Machine-learning estimates, not calculations

Compound & Symmetry & System & Theory & Remark & Result \\
\hline
monoclinic ZrO2 & P21/c & interstitial K next to interstitial vanadium (V, which isn't a vacancy) & surrogate HSE06 & shallow levels aren't counted & transition level above valence band (+2/+1) 3.87 eV \\
fluorite-type calcium fluoride & - & migration of the vanadium interstitial, neutral charge state & ML-r2SCAN & - & migration barrier 1.22 eV \\
aluminum nitride & - & chlorine at the nitrogen position paired with interstitial potassium & estimated HSE06 & - & binding energy (positive if they attract) (Cl_N(0) + K_i(-1) → Cl_N–K_i(-1)) 0.85 eV \\
GaN & P63mc & Zn migration by the vacancy mechanism, wurtzite, on Ga's site, paired with a vacancy of Ga, charge -3 & ML-predicted r2SCAN & - & migration barrier 2.18 eV \\